Crystal	Space group	Method	B<sub>0</sub> [GPa]
MoZr<sub>4</sub>	P-1	ML-r2SCAN	104
PdTc<sub>2</sub>Ti<sub>3</sub>	P-3m1	ML-r²SCAN+rVV10	210
Nb<sub>6</sub>Si	R-3m	ML-r2SCAN	178
InNi<sub>2</sub>Er<sub>2</sub>	P4/mbm	ML-r2SCAN	94
RbAs<sub>3</sub>O<sub>8</sub>	P-3	ML-r2SCAN	58
NbGd<sub>2</sub>O<sub>5</sub>	P4mm	ML-r2SCAN	137
Bi<sub>2</sub>SrCd<sub>2</sub>	Ibam	ML-r²SCAN+rVV10	38.2
La4IrPtSe2	P42/nmc	ML-r²SCAN+rVV10	75
V<sub>7</sub>SrN<sub>2</sub>O<sub>10</sub>	Pmn2<sub>1</sub>	ML-r2SCAN	192
Rh<sub>5</sub>Pt<sub>4</sub>Ni<sub>6</sub>GaSr<sub>3</sub>	Cmcm	ML-r2SCAN	146
LiMoO<sub>6</sub>As	Fddd	ML-r2SCAN	69
Al<sub>11</sub>IrSr	C2/m	ML-r2SCAN	90